ML estimates for materials that may not exist:

We ran ML-DFT (r2SCAN) on ScIrGe3 (Cmmm) and found that its intrinsic resistivity at 300 K is 62 micro-ohm cm. We ran ML-DFT (r2SCAN) on tetragonal CrTaC (P4/mmm, no. 123) and found that its intrinsic resistivity at 300 K is 23.5 micro-ohm cm. When orthorhombic NiLa (Pnma, no. 62) is calculated with ML-DFT (r2SCAN), the intrinsic resistivity at 300 K is 80 micro-ohm cm. We ran ML-DFT (r2SCAN) on tetragonal ScTiC2 (P4/mmm, no. 123) and found that its intrinsic resistivity at 300 K is 11.0 micro-ohm cm. We ran ML-DFT (r2SCAN) on orthorhombic Ni6MoW (Pmm2, no. 25) and found that its intrinsic resistivity at 300 K is 26.4 micro-ohm cm. We ran ML-DFT (PBEsol) on cubic ZrSc3N3 (I-43m, no. 217) and found that its intrinsic resistivity at 300 K is 49 micro-ohm cm. We ran ML-DFT (r2SCAN) on hexagonal RhSmAs (P6_3/mmc, no. 194) and found that its intrinsic resistivity at 300 K is 54 micro-ohm cm. We ran ML-DFT (r2SCAN) on orthorhombic Al3P2 (Pnma, no. 62) and found that its intrinsic resistivity at 300 K is 37.6 micro-ohm cm. We ran ML-DFT (PBEsol) on hexagonal RuAg2Ge (P6_3/mmc, no. 194) and found that its intrinsic resistivity at 300 K is 16.1 micro-ohm cm. When hexagonal Nd2NCl (P6_3/mmc, no. 194) is calculated with ML-DFT (r2SCAN), the intrinsic resistivity at 300 K is 37.3 micro-ohm cm. When monoclinic MnHo9Y4Tb6Ge20 (P2_1/c, no. 14) is calculated with ML-DFT (r2SCAN), the intrinsic resistivity at 300 K is 134 micro-ohm cm. We ran ML-DFT (r2SCAN) on hexagonal Sn3MgLa5 (P6_3/mcm, no. 193) and found that its intrinsic resistivity at 300 K is 159 micro-ohm cm. When tetragonal Zn4PtSc3 (P4/mmm, no. 123) is calculated with ML-DFT (r2SCAN), the intrinsic resistivity at 300 K is 28.3 micro-ohm cm. We ran ML-DFT (PBEsol) on Cr4Be5Si3 (P2/m) and found that its intrinsic resistivity at 300 K is 44.3 micro-ohm cm. When orthorhombic Co4Sc6Te2Se8O (Cmme, no. 67) is calculated with ML-DFT (r2SCAN), the intrinsic resistivity at 300 K is 89 micro-ohm cm. We ran ML-DFT (r2SCAN) on tetragonal Rh2ScSi2 (I4/mmm, no. 139) and found that its intrinsic resistivity at 300 K is 20.4 micro-ohm cm. We ran ML-DFT (r2SCAN) on trigonal TiHf2C3 (P-3m1, no. 164) and found that its intrinsic resistivity at 300 K is 14.1 micro-ohm cm. We ran ML-DFT (r2SCAN) on PuV5S10 (P4/nmm) and found that its intrinsic resistivity at 300 K is 174 micro-ohm cm. When tetragonal PbBiSnMgHf (P4_2/mcm, no. 132) is calculated with ML-DFT (r2SCAN), the intrinsic resistivity at 300 K is 28.9 micro-ohm cm. We ran ML-DFT (r2SCAN) on orthorhombic RhZr (Pnma, no. 62) and found that its intrinsic resistivity at 300 K is 30.7 micro-ohm cm. We ran ML-DFT (r2SCAN) on monoclinic VZr5N6 (C2/m, no. 12) and found that its intrinsic resistivity at 300 K is 47 micro-ohm cm. When hexagonal ZrAs (P6_3/mmc, no. 194) is calculated with ML-DFT (PBEsol), the intrinsic resistivity at 300 K is 34.4 micro-ohm cm. When tetragonal Zr4YN4 (I4/m, no. 87) is calculated with ML-DFT (PBEsol), the intrinsic resistivity at 300 K is 27.5 micro-ohm cm. We ran ML-DFT (r2SCAN) on orthorhombic PtAg4CuCa2 (Imm2, no. 44) and found that its intrinsic resistivity at 300 K is 9.6 micro-ohm cm. We ran ML-DFT (r2SCAN) on hexagonal La6Ge3Sb2C7 (P6/mmm, no. 191) and found that its intrinsic resistivity at 300 K is 53 micro-ohm cm. When monoclinic NiZn8Ti2Zr7Ge2 (C2/m, no. 12) is calculated with ML-DFT (r2SCAN), the intrinsic resistivity at 300 K is 122 micro-ohm cm. When LaFeAl3 (I4mm) is calculated with ML-DFT (r2SCAN), the intrinsic resistivity at 300 K is 56 micro-ohm cm. When Sc3AlSb6Pd4Au7 (R-3m) is calculated with ML-DFT (r2SCAN), the intrinsic resistivity at 300 K is 45.6 micro-ohm cm. We ran ML-DFT (r2SCAN) on orthorhombic Zr5Co2SiGePt2 (Pmc2_1, no. 26) and found that its intrinsic resistivity at 300 K is 111 micro-ohm cm. We ran ML-DFT (r2SCAN) on rhombohedral Pt2Sn8Ni2Zn3La (R3m, no. 160) and found that its intrinsic resistivity at 300 K is 28.2 micro-ohm cm. When tetragonal Zr3Si2Hg4 (I4_1/amd, no. 141) is calculated with ML-DFT (r2SCAN), the intrinsic resistivity at 300 K is 52 micro-ohm cm. When hexagonal Cr6MgSi4 (P-6m2, no. 187) is calculated with ML-DFT (r2SCAN), the intrinsic resistivity at 300 K is 100 micro-ohm cm.